# Values estimated by a neural network for possibly hypothetical materials (not calculations)

At the ML-r2SCAN with hybrid band edges level, the interface between a-Ta0.8Mg0.2O2.2 and GaN (remark: a learned potential made the glass; this method failed a lab check) shows a conduction-band offset ΔE_c (Ta0.8Mg0.2O2.2 minus GaN) of 1.45 eV.
At the ML-r2SCAN meta-GGA level, one strontium and one niobium atom with their lattice sites swapped in Sr6NbO8 (Fm-3m, #225) (charge: 0) shows a swap energy ΔE_swap for two nearby atoms of 2.60 eV.
At the ML-r2SCAN with hybrid band edges level, the interface between a-Al0.9B0.1O0.91N0.39 and GaN (remark: a learned potential made the glass; this method failed a lab check) shows a conduction-band offset ΔE_c (Al0.9B0.1O0.91N0.39 minus GaN) of 2.29 eV.
According to ML-r2SCAN meta-GGA, BaY2MnS5 (I4/mcm, #140) has a bulk modulus K of 65 GPa.
At the ML-r2SCAN with HSE06 band edges level, the ScIr2–Si (100) interface (remark: this method failed a lab check) shows an n-type Schottky barrier height of 0.48 eV.
According to ML-r2SCAN meta-GGA, CaCrO4·H2O (Pbca, #61) has a hole effective mass m_h* of 9.4 m_e.
At the ML-r2SCAN meta-GGA level, crystalline Mo3Ir in contact with a-Al2O3 (remark: a learned potential made the glass; this method failed a lab check) shows a gate electrode EWF of 4.44 eV.
According to ML-r2SCAN meta-GGA, HfPt3 on GaSb(001) has an interface energy of 0.89 J/m^2.
According to ML-r2SCAN meta-GGA, a-In–Sn–W–B–O (11.9 at.% In, 10.9 at.% Sn, 6.1 at.% W, 5.1 at.% B and 65.9 at.% O) (remark: a learned potential made the glass) has a static dielectric constant of 13.6.
At the ML-r2SCAN+rVV10 level, a-Hf–Si–O–N (17.7 at.% Hf, 17 at.% Si, 57.5 at.% O and 7.8 at.% N) (remark: a learned potential made the glass) shows a formation energy E_f of -3.06 eV/atom.
At the ML-r2SCAN meta-GGA level, a dilute Mg solute in In (I4/mmm) shows a solution energy relative to the elemental solute of -0.02 eV.
According to ML-r2SCAN+D3, amorphous As15Se78S7 (remark: a learned potential made the glass) has a predicted band gap excluding tail states of 1.62 eV.
According to ML-r2SCAN meta-GGA, BaMg2Cu9 (R-3m, #166) has a bulk modulus K of 89 GPa.
According to ML-r2SCAN with HSE06 band edges, the Zr5Ge3–AlN (000-1) interface (remark: this method failed a lab check) has an n-type Schottky barrier height of 2.58 eV.
At the ML-r2SCAN meta-GGA level, PtGeSe (Pca21) (temperature: 300) shows a κ_L (avg., isotopically pure, 300 K, r2SCAN-BTE) of 16.4 W/(m K).
At the ML-HSE06 hybrid DFT level, Sr2Lu2O5 (P2/c) shows a predicted band gap of 4.68 eV.
At the ML-r2SCAN meta-GGA level, LaIrC2 (Cc, #9) shows a predicted band gap of 0.00 eV.
According to ML-r2SCAN+rVV10, Ba6Ti2O (C2/m, #12) has a ΔH_f of -0.50 eV/atom.
At the ML-r2SCAN+rVV10 with HSE06 band edges level, the HfO2 (010) [Pbca]/Pb2ZrTiO6 (100) [perovskite (110)] interface, lattice match 2 shows a hole barrier from HfO2 into Pb2ZrTiO6 of -1.28 eV.
At the ML-r2SCAN+U, with HSE06's ε∞ level, CdMg2TeO6 (R3) shows a static relative permittivity of 10.2.
According to ML-HSE06 hybrid DFT, amorphous Si70Al15La15 oxide (remark: a learned potential made the glass) has a predicted bandgap energy with band tails included of 5.75 eV.
According to ML-r2SCAN with HSE06's shift, a-SbTeSe (atomic ratio Sb:Te:Se = 7:58:35) (remark: a learned potential made the glass; this method failed a lab check) has a predicted Tauc bandgap E_g of 0.62 eV.
According to ML-r2SCAN meta-GGA, Ba2LiVIr2O11 (P21, #4) (temp. 300 K) has an isotopically pure lattice thermal conductivity of 1.49 W/(m K).
At the ML-r2SCAN+rVV10 level, a-SbTeSe (atomic ratio Sb:Te:Se = 4:17:79) (remark: a learned potential made the glass) shows a density of 4.66 g/cm3.
At the ML-r2SCAN meta-GGA level, LuSi3 in contact with a-ZrO2 (remark: a learned potential made the glass; this method failed a lab check) shows a gate electrode EWF of 3.77 eV.
At the ML-r2SCAN with HSE06's shift level, amorphous Al54Sr29Si17 oxynitride with 47% N (remark: a learned potential made the glass; this method failed a lab check) shows a predicted Tauc bandgap E_g of 4.03 eV.
At the ML model of a dielectric-dependent hybrid+SOC level, β-Ga0.75Al1.25O3/β-Al0.75In0.5Ga0.75O3, pseudomorphic on β-Ga2O3(001) (remark: this method failed a lab check) shows a hole barrier from β-Al1.25Ga0.75O3 into β-Al0.75In0.5Ga0.75O3 of -0.32 eV.
At the ML-r2SCAN+rVV10 with HSE06 band edges level, the IrO2 (110)–1L-TiS3 interface (remark: this method failed a lab check) shows an n-type Schottky barrier height of 0.15 eV.
At the ML-r2SCAN+rVV10 level, bilayer SiP (remark: this method failed a lab check) shows an interlayer separation energy of 0.255 J/m^2.
According to ML-r2SCAN+rVV10 with HSE06 band edges, Pm-3m YMg(110) on I-4 Cu2ZnSnSe4(100) (remark: this method failed a lab check) has an n-type Schottky barrier height of -0.01 eV.
At the ML-HSE06 on a learned potential's paths level, Ba migration by the interstitial mechanism in Ba5NbN5 (Pbcm) (charge: 2, path: the easiest) shows a migration energy ΔE_m of 0.32 eV.
At the ML-r2SCAN meta-GGA level, crystalline NbRu in contact with a-HfSiO4, interfacial oxygen 7 nm⁻² (remark: a learned potential made the glass; this method failed a lab check) shows a gate electrode EWF of 4.82 eV.